Surrogate-model predictions

Compound & Theory & Remark & Result \\
\hline
LaCd(110)/monoclinic Al$_{2}$O$_{3}$(100) & ML-predicted r²SCAN+rVV10 & this method failed a lab check: work of separation & work of separation per unit area 0.87 J m-2 \\
Hf$_{3}$Al$_{3}$C$_{5}$(0001)/BeS(111)A & ML-predicted r²SCAN+rVV10 & this method failed a lab check: work of separation & work of separation per unit area 2.39 J m-2 \\
P6/mmm NbB2(0001) on P63/mmc Tc(10-11) & ML-predicted r²SCAN+rVV10 & - & work of separation per unit area 5.95 J m-2 \\
YP(100)/NbAs(103) & ML-predicted r²SCAN+rVV10 & - & work of separation per unit area 1.02 J m-2 \\
YZn(111)/Ti$_{3}$Al(0001) & ML-predicted r²SCAN+rVV10 & - & work of separation per unit area 2.97 J m-2 \\
NdCd(110)/Si(111) & ML-predicted r²SCAN+rVV10 & this method failed a lab check: work of separation & work of separation per unit area 2.53 J m-2 \\
V$_{3}$Si(111)/cubic ZrO$_{2}$(111) & ML-predicted r²SCAN+rVV10 & this method failed a lab check: work of separation & work of separation per unit area 1.92 J m-2 \\
TiAl$_{3}$(001)/KH(100) & ML-predicted r²SCAN+rVV10 & this method failed a lab check: work of separation & work of separation per unit area 0.95 J m-2 \\
Na(110) on SrO(001) (rock salt structure) & ML-predicted r²SCAN+rVV10 & this method failed a lab check: a work of adhesion's change between two substrates & interface separation energy 0.37 J m-2 \\
Ag$_{2}$GeS$_{3}$(010)/OsSb$_{2}$(010) & ML-predicted r²SCAN+rVV10 & - & work of separation per unit area 0.88 J m-2 \\
cubic PbTiO$_{3}$(110)/trigonal Si$_{3}$N$_{4}$(10$\bar{1}$0) & ML-predicted r²SCAN+rVV10 & - & work of separation per unit area 3.22 J m-2 \\
TiSe(10$\bar{1}$0)/ZnO(10$\bar{1}$0) & ML-predicted r²SCAN+rVV10 & this method failed a lab check: work of separation & work of separation per unit area 1.07 J m-2 \\
Ta$_{2}$Si(101)/K$_{2}$HgO$_{2}$(001) & ML-predicted r²SCAN+rVV10 & this method failed a lab check: work of separation & work of separation per unit area 1.61 J m-2 \\
Pd(001) on PdSi(011) (MnP structure) & ML-predicted r²SCAN+rVV10 & this method has passed no lab check, and failed one on pairs that react & interface separation energy 3.9 J m-2 \\
Tc(10$\bar{1}$0)/ScTaO$_{4}$(010) & ML-predicted r²SCAN+rVV10 & this method failed a lab check: work of separation & work of separation per unit area 1.36 J m-2 \\
NiS(10$\bar{1}$1)/HfSiO$_{4}$(110) & ML-predicted r²SCAN+rVV10 & this method failed a lab check: work of separation & work of separation per unit area 0.95 J m-2 \\
C2/m CuAl(10-1) on Cmcm YGe3(010) & ML-predicted r²SCAN+rVV10 & - & work of separation per unit area 2.59 J m-2 \\
TiGa$_{3}$(001)/GeSe(100) & ML-predicted r²SCAN+rVV10 & this method failed a lab check: work of separation & work of separation per unit area 1.23 J m-2 \\
YGe$_{3}$(021)/AlB$_{2}$(0001) & ML-predicted r²SCAN+rVV10 & - & work of separation per unit area 1.89 J m-2 \\
Co$_{2}$MnSn(110)/TaN(10$\bar{1}$0) [P$\bar{6}$2m] & ML-predicted r²SCAN+rVV10 & - & work of separation per unit area 3.52 J m-2 \\
Fm-3m Ni(111) on I41/a BaWO4(101) & ML-predicted r²SCAN+rVV10 & this method failed a lab check: work of separation & work of separation per unit area 0.59 J m-2 \\
Pr$_{2}$O$_{2}$S(0001)/SrSb$_{2}$O$_{6}$(10$\bar{1}$1) & ML-predicted r²SCAN+rVV10 & - & work of separation per unit area 1.53 J m-2 \\
ScNi$_{2}$(111)/YB$_{4}$(110) & ML-predicted r²SCAN+rVV10 & - & work of separation per unit area 4.1 J m-2 \\
Ni$_{5}$Ge$_{3}$(100)/RbDyO$_{2}$(0001) & ML-predicted r²SCAN+rVV10 & this method failed a lab check: work of separation & work of separation per unit area 0.63 J m-2 \\